| formula | symmetry | system | functional | remark | result |
|---|---|---|---|---|---|
| orthorhombic Ag2SiSeS2 | Imm2, No. 44 | Ag monovacancy (V_Ag) | ML-r2SCAN with HSE06 band edges | further charges may be stable | E(0/-1) - E_VBM 0.10 eV |
| triclinic Ba3Cu7Bi2S6O32 | P-1, No. 2 | - | ML-r2SCAN+U and HSE06 | - | optical permittivity ε_opt 3.46 |
| Fm-3m Mg2Si(111)/P4mm PbTiO3(100) stack | - | - | ML-r2SCAN+rVV10 | this method failed a lab check | interfacial work of separation 1.42 J/m2 |
| (110)-oriented cubic Ga4HfCSe6 surface | F-43m, No. 216 | - | ML-r²SCAN | - | E_vac − E_VBM 5.84 eV |
| (100)-oriented orthorhombic NdCu4Si2 surface | Cmmm, No. 65 | - | ML-RPBE | - | RPBE adsorption energy of H -0.41 eV |
| (101)-oriented tetragonal Pd3Mn surface | P4/nmm, No. 129 | - | ML-r²SCAN | - | work function Φ 4.57 eV |
| rhombohedral chromium silicon telluride | R-3, No. 148 | Si monovacancy (V_Si) | ML-r2SCAN with HSE06 band edges | further charges may be stable | E(0/-1) - E_VBM 0.55 eV |
| (10-1)-oriented monoclinic Sc5CuAl4 surface | P21, No. 4 | - | ML-r²SCAN | - | work function Φ 3.57 eV |
| orthorhombic EuPtGe2 | Cmcm, No. 63 | - | ML-r²SCAN | - | ħω_p 3.58 eV |
| Ga14Sb12Te59Se15 glass | - | - | an ML model of a learned potential | - | density ρ 5.55 g cm⁻³ |
| C40-type TaSi2(10−11) with a Ni(001) overlayer | - | - | ML-r2SCAN+rVV10 | this method failed a lab check | interfacial work of separation 4.45 J/m2 |
| Nb5Te4/4H-SiC(0001) metal-semiconductor junction | - | - | ML-r2SCAN with HSE06 band edges | this method failed a lab check | Schottky barrier height for electrons 0.80 eV |
| P63mc ZnO(11-20)/Fm-3m Rb2O(110) | - | - | ML-r2SCAN+rVV10 with HSE06 band edges | - | valence band offset (ZnO relative to Rb2O) -1.56 eV |
| cubic titanium carbide | Fm-3m, No. 225 | - | ML-PBEsol | - | room-temperature resistivity 10.9 μΩ·cm |
| cubic Ti4CoTa | F-43m, No. 216 | - | ML-r²SCAN | - | shear modulus 37.0 GPa |
| Fm-3m NaBr(100) on Fm-3m NaI(100) | - | - | ML-r2SCAN+rVV10 | this method failed a lab check | interfacial work of separation 0.29 J/m2 |